crystal, space group, case, method, remark, (+1/0) donor level above the valence band [eV]
LaWSbO6, No. 19, oxygen-site chlorine (Cl_O), ML-HSE, further charges may be stable, 3.03
ZnGa2GeN4, No. 121, nitrogen-site oxygen (O_N), ML-r2SCAN with HSE06 band edges, further charges may be stable, 3.02
silicon, No. 194, lithium interstitial defect (Li_i), ML-r2SCAN with HSE06 band edges, further charges may be stable, 0.92
gallium phosphide, No. 186, gallium-site silicon (Si_Ga), ML-HSE, further charges may be stable, 2.12
ThNBr, P4/nmm, Nb on Th's site, ML-r2SCAN+rVV10 with HSE06 band edges, further charges may be stable, 1.80
Ca4Nb2O9, No. 165, niobium on the calcium site (Nb_Ca), ML-r2SCAN with HSE06 band edges, further charges may be stable, 4.35
RbAsH2Cl8, No. 2, hydrogen self-interstitial (H_i), ML-HSE, further charges may be stable, 1.94
ZnBe3Te4, No. 215, zinc-site lithium (Li_Zn), ML-r2SCAN with HSE06 band edges, further charges may be stable, 0.01
InAl2Sb3, Cc, Sb on In's site, ML-DD-RSH-CAM, further charges may be stable, 0.87
Mg6ZrS8, No. 225, sulfur-site arsenic (As_S), ML-DD-RSH-CAM, further charges may be stable, 1.35
CsSnBi, Cmc21, Bi on Cs's site, ML-r2SCAN with HSE06 band edges, further charges may be stable, 0.31
LaOCl, P4/nmm, Co on La's site, ML-DD-RSH-CAM, further charges may be stable, 1.30